Na4Ta8SnP4O34 (room temperature) — ML-estimated C44: 35 GPa